These calculated values have been blurred a little, so none is exact

{"formula": "wurtzite GaN", "sg": "P63mc", "case": "substitutional S on the N site next to C occupying one N site", "xc": "approximate HSE06", "complex binding energy, C_N(-1) + S_N(+1) → C_N–S_N(0) [eV]": 0.17}